This document contains no calculations or measurements, only machine-learned estimates of what each named method would give. Some random noise has been added.

For the binding energy (positive if they attract) (between neutral defects) of the sodium–sulfur complex ($\mathrm{Na_{Ge}}$–$\mathrm{S_{i}}$) in germanium, ML-estimated HSE06 yields 2.7 eV.
As for Cl on N's site next to interstitial Pt in BN (F-43m), the binding energy (positive if they attract) (between neutral defects) with ML-estimated HSE06 comes out at about 1.9 eV.
For Ag(111)/MoB(110) with chlorine impurities at 1.3e15 cm⁻² between film and substrate (remark: this method has passed no lab check, and failed one on pairs that react), ML-estimated r²SCAN+rVV10 gives the work of adhesion (energy per area to part the interface into relaxed surfaces, leaving the impurity where the energy is lower) as about 1.65 J m-2.
The short answer is that the ML-estimated HSE06 total binding energy (energy released on assembling the neutral cluster from isolated neutral defects) for a single InB2V defect in diamond cubic elemental silicon (Fd-3m) is about 3.4 eV.
For interstitial B next to interstitial Pd in alpha-SnO (P4/nmm), the E_bind (neutral defects, positive if bound) expected from ML-estimated HSE06 is 1.3 eV.
For the Cu(111)/corundum-type In2O3(0001) junction incorporating chlorine at an areal density of 6.4 nm^-2 (remark: this method failed a lab check: a work of adhesion's change between two substrates), the ML-estimated r²SCAN+rVV10 separation energy per unit area (after relaxation, impurity kept on the side that minimizes the energy) is about 0.6 J m-2.
The ML-estimated HSE06 value of the total association energy (energy released when the vacancy and all dopants come together, all species neutral) for a vacancy whose nearest neighbours include one Te and one Se in Si-I is 5.7 eV.
For the Mg(0001)/TiB(210) junction incorporating zirconium at a dose of 1.0e15 cm^-2 (remark: not checked against measurements), the ML-estimated r2SCAN relaxed work of separation (impurity left on the energetically preferred surface) is 1.8 J m-2.
We consider Yb3Si5 (AlB2 type with ordered vacancies) on Ge(001) with substitutional tin on the Ge site at the interface (remark: an idealized interface), for which the ML-estimated r2SCAN dopant segregation energy is -0.14 eV.
Estimated pairing energy (energy cost of separating the pair) for neutral defects for the Pt–Hf complex (Pt(Ge)–Hf(Ge)) in diamond-cubic germanium (Fd-3m, no. 227) (ML-estimated HSE06): 1.6 eV.
The ML-estimated r2SCAN energy of segregation (dopant at the optimal interface site minus dopant in the semiconductor) for the palladium interstitial at the VCoSi (relaxed from COD 8102916)/Si(111) interface (remark: an idealized interface) is about -1.7 eV.
We consider VGe2 on SiGe(110) with one carbon atom in an interstitial position at the interface (remark: an idealized interface), for which the ML-estimated r2SCAN interface segregation energy (lowest-energy interface site minus semiconductor bulk site) is about -3.4 eV.
The predicted pair binding energy (energy cost of separating the pair) for neutral pair from neutral constituents for Mn on Ge's site next to interstitial Zn in diamond-cubic Ge (Fd-3m), using ML-estimated HSE06, is 2.3 eV.
The ML-estimated r2SCAN functional places the relaxed work of separation (impurity left on the energetically preferred surface) for Cu(111) bonded to HfGeO4(001) with an amount of carbon equivalent to 0.23 ML in between (remark: not checked against measurements) at 0.55 J m-2.
Method: ML-estimated r²SCAN+rVV10; property: relaxed separation work (lower of the values for leaving the impurity on the film or on the substrate); structure: the Ir(111)-on-Ti-terminated Ti5Si3(10-11) interface carrying oxygen at 0.89 monolayer coverage (remark: this method has passed no lab check, and failed one on pairs that react); value: 1.6 J m-2.
